Estimated by a model fitted to DFT

| Formula | Method | Remark | Ideal work of separation [J/m²] |
|---|---|---|---|
| Im-3m Fe(100) on Pbca ZnAs(001) | ML-predicted r2SCAN+rVV10 | this method failed a lab check: work of separation | 2.35 |
| PbS(110) with a TaGe2(10-10) overlayer | ML-predicted r2SCAN+rVV10 | this method failed a lab check: work of separation | 1.41 |
| ThOS(001) with a rhombohedral CuAlO2(01-12) overlayer | ML-predicted r2SCAN+rVV10 | - | 0.52 |
| P63/mmc Ru(0001) on Pnma PtSi(100) | ML-predicted r2SCAN+rVV10 | - | 4.06 |
| MgNb2O6(100) with a SrZnO2(001) overlayer | ML-predicted r2SCAN+rVV10 | - | 1.66 |
| BeTe(110) with a NiSi(001) overlayer | ML-predicted r2SCAN+rVV10 | this method failed a lab check: work of separation | 0.97 |
| Pm-3m PrHg(100) on I-4 ZnAl2Te4(100) | ML-predicted r2SCAN+rVV10 | this method failed a lab check: work of separation | 1.71 |
| ZnCN2(110) with a PdCoO2(01-12) overlayer | ML-predicted r2SCAN+rVV10 | this method failed a lab check: work of separation | 1.08 |